Surrogate-model predictions

| crystal | symmetry | system | functional | remark | result |
|---|---|---|---|---|---|
| wurtzite ZnO | P63mc | Ag on Zn's site next to interstitial vanadium (V, which isn't a vacancy) | ML-HSE06 | shallow levels aren't counted | transition level below conduction band (+1/0) 0.19 eV |
| α-Al2O3 | - | single Cu interstitial adjacent to the Be-on-Al substitution | ML-estimated HSE06 | shallow levels aren't counted | charge transition level (0/-2) below the conduction band minimum 0.47 eV |